formula	space group	functional	maximum piezoelectric coupling k² for the thickness mode [%]
YKCr2O8	Cmm2	ML-r2SCAN meta-GGA	0.3
ZnMnIn4Se8	Cm	ML-r2SCAN+rVV10 and PBEsol+U	1.3
MnC6N2H4I2	P21	ML-r2SCAN+rVV10 and HSE06	1.2
Ag2HgGeTe3Se	Cm	ML-r2SCAN+rVV10 and r2SCAN	3.5
BiMg2MoO6	R3	ML-r2SCAN meta-GGA	7.1
LiMgSb	F-43m	ML-r2SCAN meta-GGA	0.1
Al2AsP	P-4m2	ML-r2SCAN+rVV10 and r2SCAN	0.0
Ag2MnSnTe4	I-42m	ML-r2SCAN+rVV10 and r2SCAN	0.1
ZnRe2O9	Cmc21	ML-r2SCAN+U+rVV10 and HSE06	3.2
YMnSbO6	P312	ML-r2SCAN+U and HSE06	0.2
Bi5Mo4O16	P1	ML-r2SCAN+U and PBEsol+U	13.6
Au2Ga2Se3S	C2	ML-r2SCAN meta-GGA	0.9